A fitted model's guesses for possibly hypothetical materials:

## Al$_{0.9}$La$_{0.1}$O$_{1.5}$ on Ga$_{2}$AsP
ML-r²SCAN with hybrid band edges results
remark: a learned potential made the glass; this method failed a lab check
conduction band offset (barrier for electrons): 2.02 eV

## Y3Ir3Al in Cmcm, (041) surface
ML-RPBE results
E$_{ads}$(H) from RPBE: -0.68 eV

## Al6ON3 in P1, (112) surface
ML-r2SCAN meta-GGA results
workfunction: 3.79 eV

## ReN electrode on HfO$_{2}$
ML-r2SCAN meta-GGA results
remark: a learned potential made the glass
rigid work of separation: 2.24 J/m^2

## La3Y6ZnPd30 in P42/mmc
ML-r2SCAN meta-GGA results
room-temperature resistivity: 15.3 uOhm cm

## tetragonal PtTh$_{3}$ in P4/mmm, tetragonal
ML-r2SCAN meta-GGA results
G: 33.6 GPa

## CdSe/HgMgS (Hg fraction 0.625) interface, (001) orientation, at the in-plane lattice constant of Zn$_{0.125}$Mg$_{0.875}$Se
ML-HSE06 + spin-orbit coupling results
remark: this method failed a lab check
conduction band step from CdSe to Hg$_{0.625}$Mg$_{0.375}$S: -0.22 eV

## film of CoAl(110) on Mo$_{5}$Si$_{3}$(101)
ML-r²SCAN+rVV10 results
remark: this method failed a lab check
work of separation: 3.94 J/m^2

## triclinic Mg$_{4}$InGe$_{2}$SbO$_{12}$ in P-1, triclinic, at 300 K
ML-r²SCAN+U results
isotopically pure lattice thermal conductivity: 7.0 W/(m·K)

## rhombohedral KBa$_{7}$Fe$_{2}$Ti$_{3}$Sb$_{3}$O$_{24}$ in R3m, rhombohedral
ML-PBEsol+U results
static k value: 47.8

## trigonal BaHf(AsO$_{4}$)$_{2}$ in P-3, trigonal
ML-r2SCAN meta-GGA results
high-frequency dielectric constant ε$_{∞}$: 3.07

## monoclinic elemental tin in C2/m, monoclinic, dilute Rh solute
ML-r²SCAN+rVV10 results
enthalpy of solution from the pure element: -0.18 eV

## VCu in Pm-3m, (110) surface
ML-r2SCAN meta-GGA results
workfunction: 4.52 eV

## tetragonal Zn$_{4}$CuGe in I422, tetragonal
ML-r2SCAN meta-GGA results
room-temperature resistivity: 12.2 uOhm cm

## In$_{0.125}$Al$_{0.8125}$Ga$_{0.0625}$As$_{0.125}$P$_{0.875}$/In$_{0.125}$Al$_{0.125}$Ga$_{0.75}$P interface, (001) orientation, at the in-plane lattice constant of GaAs
ML-HSE06 + spin-orbit coupling results
remark: this method failed a lab check
valence band step from In$_{0.125}$Al$_{0.125}$Ga$_{0.75}$P to In$_{0.125}$Al$_{0.8125}$Ga$_{0.0625}$As$_{0.125}$P$_{0.875}$: -0.36 eV

## CuSnTe2 in P2/m
ML-r²SCAN+rVV10 results
predicted band-gap energy: 0.00 eV

## β-(Al$_{0.25}$Ga$_{0.75}$)$_{2}$O$_{3}$/β-Al$_{1.25}$In$_{0.5}$Ga$_{0.25}$O$_{3}$ interface, (010) orientation, at the in-plane lattice constant of β-Al$_{0.25}$Ga$_{1.75}$O$_{3}$
an ML model of a dielectric-dependent hybrid + spin-orbit coupling results
remark: this method failed a lab check
valence band step from β-Al$_{1.25}$In$_{0.5}$Ga$_{0.25}$O$_{3}$ to β-Al$_{0.5}$Ga$_{1.5}$O$_{3}$: 0.20 eV

## tetragonal YScRu$_{2}$ in P4/mmm, tetragonal
ML-r²SCAN, quasi-harmonic to first order results
α$_{V}$/3 at room temperature (r2SCAN): 8.9 10⁻⁶/K

## monolayer MoSi2N4 on Ag(110)
ML-r²SCAN+rVV10 results
unrelaxed W$_{sep}$: 0.43 J/m^2

## hexagonal Al$_{6}$BS$_{3}$N$_{5}$ in P-6, hexagonal
ML-HSE06 hybrid DFT results
predicted band-gap energy: 3.75 eV

## Al$_{0.22}$Se$_{0.44}$S$_{0.34}$ glass
ML-r²SCAN with HSE06's shift results
remark: a learned potential made the glass; this method failed a lab check
predicted Tauc optical gap: 1.65 eV

## Al3CrFe4Cu8O20 in P-1
ML-r²SCAN+U results
predicted band-gap energy: 1.17 eV

## tetragonal Fr$_{8}$InCu$_{24}$Te$_{16}$Au$_{7}$ in P4/nmm, tetragonal
ML-r2SCAN meta-GGA results
predicted band-gap energy: 0.05 eV

## (20-1)-oriented monoclinic Ca$_{9}$Cd$_{2}$S$_{11}$O$_{4}$ surface in C2/m, monoclinic, from the bulk band edges
ML-r2SCAN meta-GGA results
IP: 4.66 eV